# Predictions of a model fitted to DFT for possibly hypothetical materials

With ML-HSE06 + SOC, we obtain for the junction between MgSeTe (Te content 93.75%) and MgTe (substrate: In₀.₁₂₅Ga₀.₈₇₅As(001)) (remark: this method failed a lab check) a hole barrier from the first layer into the second of -0.01 eV.

With ML-DFT (r2SCAN), we obtain for RbCr₅O₈ (space group R3m, rhombohedral) a hole mass of 10.5 m_e.

Calculations on In0.9375Ga0.0625As/Al0.25Ga0.75As0.25Sb0.75 on GaAs0.1Sb0.9(110) with ML-HSE06 + SOC (remark: this method failed a lab check) yield an electron barrier from the first layer into the second of 0.85 eV.

With ML-RPBE, we obtain for the (110) surface of Nb3PdZn (space group P213) an adsorption energy of H by RPBE of -0.78 eV.